ML estimates for known or invented materials (not simulated directly):

Calculations on rhombohedral BiGa4Te3 (R-3m, No. 166) with ML-r2SCAN+rVV10 yield an estimated band gap of 0.00 eV. Calculations on the monoclinic vanadyl phosphate (0 1 0) surface (Cc, No. 9) (from the bulk band edges) with ML-r²SCAN yield an ionization potential of 8.74 eV. With ML-r2SCAN+rVV10, we obtain for orthorhombic Ni2FeO3 (Immm, No. 71) a formation energy of -1.26 eV/atom. Calculations on glassy Ga0.21As0.18Te0.39S0.22 with an ML model of a learned potential yield a density of 4.72 g/cm³. With ML-r²SCAN, we obtain for a neutral As vacancy defect in hexagonal PdAs (P63/mmc, No. 194) (As-rich limit) a formation energy of 0.95 eV. With ML-r2SCAN with HSE06 band edges, we obtain for interstitial B in CaCd2B12O21 (C2) (in the growth that favours it most) (remark: further charges may be stable) a formation energy with Fermi level in mid gap of 3.56 eV. Calculations on a Ca3Ta gate on a-ZrO2 with ML-r²SCAN (remark: a learned potential made the glass; this method failed a lab check) yield an effective work function of 3.54 eV. With ML-r2SCAN+rVV10, we obtain for glassy Ta0.3Ge0.43Te0.27 (remark: a learned potential made the glass) a formation energy of -0.06 eV/atom. Calculations on Ir(111) on GaN(11−20) (wurtzite structure) with ML-r2SCAN+rVV10 (remark: this method failed a lab check) yield a work of separation of 2.29 J/m². Calculations on triclinic TlFe(NO3)(SeO3) (P1, No. 1) with ML-r2SCAN+U+rVV10 yield a shear modulus of 13.4 GPa. With ML-r²SCAN, we obtain for the tetragonal ZnCo2MnO4 (1 0 3) surface (I-42m, No. 121) a surface energy of 1.24 J/m2. With ML-r2SCAN+D3, we obtain for glassy Ge0.14As0.07Te0.79 (remark: a learned potential made the glass) a formation energy of 0.09 eV/atom. Calculations on P-6m2 MoP(0001) on Fm-3m MgO(100) with ML-r2SCAN+rVV10 with HSE06 band edges (remark: this method failed a lab check) yield an electron barrier of 2.49 eV. With ML-r²SCAN, we obtain for orthorhombic CdBeSe2 (Pna21, No. 33) a static dielectric constant of 9.2. Calculations on a largely disordered Y3Rh gate on a-Al2O3 with ML-r²SCAN (remark: a learned potential made the glass) yield a unrelaxed work of separation of 4.11 J/m². Calculations on a Ru vacancy defect in cubic NbRuSb (F-43m, No. 216) with ML-HSE (remark: further charges may be stable) yield a transition level above valence band (+1/0) of 0.98 eV. Calculations on MgCr2O7 (P21) with ML-r²SCAN yield an electron effective mass of 11.9 m_e. Calculations on RhIrSb2Se2 (P21) with ML-r²SCAN yield a shear modulus of 82 GPa. Calculations on rhombohedral Ga3InRh4O12 (R3, No. 146) with ML-r²SCAN yield a formation energy of -1.44 eV/atom. With ML-r2SCAN and HSE06, we obtain for triclinic HgCaF6 (P-1, No. 2) a static dielectric constant of 8.2. With ML-r2SCAN, from the Fermi surface, we obtain for rhombohedral Hf4AlB3 (R-3m, No. 166) a mean plasma frequency of 3.75 eV. Calculations on Y2Mn2B2C (R-3m) with ML-r²SCAN yield a formation energy of -0.39 eV/atom. With ML-r²SCAN, we obtain for Ag2ReO4 (Fd-3m) a formation energy of -0.96 eV/atom. With ML-r2SCAN+U, we obtain for the orthorhombic CaAs2O4 (1 1 0) surface (C2221, No. 20) (from the bulk band edges) an ionization potential of 6.00 eV. With ML-r2SCAN+rVV10, we obtain for the (103) surface of AuCsF4 (I41/amd) an ionization potential of 7.60 eV. Calculations on glassy Al0.68Si0.14Pb0.13Sr0.05O1.48 with ML-r2SCAN with HSE06's shift (remark: a learned potential made the glass; this method failed a lab check) yield an estimated Tauc gap of 4.61 eV. Calculations on the tetragonal Mg2SiS4 (1 0 2) surface (I-42m, No. 121) with ML-r²SCAN yield a surface energy of 0.50 J/m2. Calculations on monoclinic Mg3Ga3Cu4Ni3 (P2/m, No. 10) with ML-r²SCAN yield an estimated band gap of 0.00 eV. With ML-r²SCAN, we obtain for monoclinic LiCa2Al7Pt6 (C2/m, No. 12) a formation energy of -1.02 eV/atom. Calculations on Na(110) on an Al-terminated LiAlO2(101) (γ-LiAlO2 type) substrate with ML-r2SCAN+rVV10 with HSE06 band edges yield an electron barrier of 1.94 eV. With ML-r²SCAN, we obtain for LaNiO4 (Cmmm) a resistivity at 300 K of 54 μΩ cm. Calculations on tetragonal Ca2Pt2Au (P4/mbm, No. 127) with ML-r²SCAN yield a bulk modulus of 87 GPa.